β-YSF(10-10) on an orthorhombic SrGd2O4(001) substrate, lattice match 2 / ML-r2SCAN+rVV10 with HSE06 band edges (remark: 4f levels left out) / valence band offset Ev(YSF) − Ev(SrGd2O4) 0.63 eV
I41/amd NbBO4(110) on P42/nmc HfO2(001) / ML-r2SCAN+rVV10 with HSE06 band edges / valence band offset Ev(NbBO4) − Ev(HfO2) 0.32 eV
tetragonal InGaP2(100) [zincblende (110)] on a PbFCl-type BaHCl(001) substrate / ML-r2SCAN+rVV10 with HSE06 band edges / valence band offset Ev(InGaP2) − Ev(BaHCl) 1.43 eV
cubic RbCl(110) on a pyrochlore La2Zr2O7(110) substrate / ML-r2SCAN+rVV10 with HSE06 band edges / valence band offset Ev(RbCl) − Ev(La2Zr2O7) -0.67 eV
orthorhombic PtO2(010) on a cubic InAs(110) substrate, lattice match 2 / ML-r2SCAN+rVV10 with HSE06 band edges / valence band offset Ev(PtO2) − Ev(InAs) -0.63 eV
trigonal ZrS2(0001) on an orthorhombic ScAlN2(010) [wurtzite (10-10)] substrate, lattice match 2 / ML-r2SCAN+rVV10 with HSE06 band edges / valence band offset Ev(ZrS2) − Ev(ScAlN2) -0.55 eV
hexagonal SrAs(10-10) on an orthorhombic Sr2SnS4(100) substrate / ML-r2SCAN+rVV10 with HSE06 band edges / valence band offset Ev(SrAs) − Ev(Sr2SnS4) 2.47 eV
tetragonal BiOCl(001) on a fluorite CaF2(111) substrate / ML-r2SCAN+rVV10 with HSE06 band edges / valence band offset Ev(BiOCl) − Ev(CaF2) 1.40 eV